Machine-learning estimates, not calculations

{"formula": "film of hexagonal TiB2(10-12) on L21 Co2MnSn(100)", "xc": "estimated r²SCAN+rVV10", "W_sep [J/m²]": 5}